{"formula": "tetragonal Au4Pd3SnLaCa2", "sg": "No. 139", "xc": "ML-DFT (r2SCAN)", "Re εr at 633 nm wavelength": -6.3}